Neural-network predictions for possibly hypothetical materials (not calculations)

When a-HfO2-GeO2-ZnO (molar ratio 80:11:9) is calculated with ML-r2SCAN+rVV10 (remark: a learned potential made the glass), the formation energy per atom is -3.37 eV per atom.